an ML model of a learned potential predicts that a-Al–Ge–Se (4 at.% Al, 21 at.% Ge and 75 at.% Se) has a mass density of 3.9 g/cc. ML-r2SCAN+rVV10 predicts that the Ti-ended tetragonal perovskite-structured PbTiO3(100)/CoAl(110) interface (remark: this method failed a lab check) has a work of interfacial separation per unit area of 1.5 J/m^2. ML-r2SCAN+U predicts that GdTiSiO5 (No. 2) has an electron effective mass of 9 m₀. ML-r2SCAN with HSE06 band edges predicts that the nickel interstitial in Ag2GeS3 (No. 36) (defect formation energy minimized over growth conditions) (remark: further charges may be stable) has a formation energy with the Fermi level at midgap of 1.2 eV. ML-r2SCAN gives ZrPt on amorphous HfO2 (remark: a learned potential made the glass) an unrelaxed W_sep of 3.3 J/m^2. ML-HSE06 + spin-orbit coupling predicts that the In0.5Ga0.5As/In0.3125Ga0.6875P heterojunction (substrate: InP(001)) (remark: this method failed a lab check) has a VBO (In0.5Ga0.5As relative to In0.3125Ga0.6875P) of 0.2 eV. ML-RPBE predicts that HfNbP4 (11-21) (No. 180) has a ΔE_ads(CH3) at the RPBE level of 0.3 eV. ML-r2SCAN predicts that Cu4Zn3 (103) (No. 71) has a vacuum work function of 4.6 eV.